## AgMnP₂O₇ [C2, no. 5]
ML-r²SCAN+U and HSE06 results
electronic permittivity: 3.68

## Cu3VTeS3 [R3m]
ML-HSE results
electronic permittivity: 6.81